Compound & Method & Remark & Result \\
\hline
tungsten-boron metallic glass (68 at.% W and 32 at.% B) & ML-r2SCAN & a learned potential made the glass & formation energy per atom (E_form) 0.08 eV per atom \\
NiSb2(101) (Pnnm) deposited on P(010) (Cmce) & ML-r²SCAN+rVV10 & this method failed a lab check & separation work 0.46 J/m² \\